crystal	space group	system	theory	remark	result
Sr$_3$Zr$_7$Sn$_2$As$_2$P$_6$	#12	-	ML-DFT-r2SCAN	-	shear modulus 47.2 GPa
CaZnGe$_2$O$_6$	#2	at T = 300 K	ML-r²SCAN+U	-	isotopically pure lattice thermal conductivity 3.8 W/(m K)
Ta2H8Te3O10Se2	P21/c	-	ML-r²SCAN+rVV10	-	mean electron mass 1.88 m_e
72.8HfO$_2$-15.6Y$_2$O$_3$-11.6TiO$_2$ glass (mol%)	-	-	ML-r²SCAN+rVV10	a learned potential made the glass	density 7.87 g/cm³
crystalline V$_3$Ta/amorphous ZrO$_2$	-	-	ML-DFT-r2SCAN	a learned potential made the glass	unrelaxed work of separation 4.06 J/m²
monoclinic TaTe$_2$(20$\bar{1}$) deposited on cubic Ni$_3$Ge(111)	-	-	ML-r²SCAN+rVV10	this method failed a lab check	work of separation 1.31 J/m²
TaTi$_6$CuC$_7$	#47	-	ML-DFT-r2SCAN	-	plasma frequency 3.29 eV
Ca$_5$Ir$_4$Pd	#123	-	ML-DFT-r2SCAN	-	plasma frequency 5.65 eV
ordered CaSn$_{0.5}$Ge$_{0.5}$N$_2$(010) surface	#7	-	ML-DFT-r2SCAN	-	adsorption energy of N by r2SCAN 1.29 eV
Nb$_4$C$_2$SbP(10$\bar{1}$0) surface	#187	-	ML-RPBE	-	adsorption energy of H by RPBE -0.29 eV
SnS$_2$	#186	Nb$_{\mathrm{Sn}}$ center	ML-DD-RSH-CAM	further charges may be stable	transition level above valence band (+1/0) 1.28 eV
cubic PbS(111) deposited on tetragonal Bi$_2$O$_2$Se(101)	-	-	ML-r²SCAN+rVV10	this method failed a lab check	work of separation 0.61 J/m²